Ti5Si3 on ZnO(0001) by ML-r2SCAN => interface energy -2.02 J/m²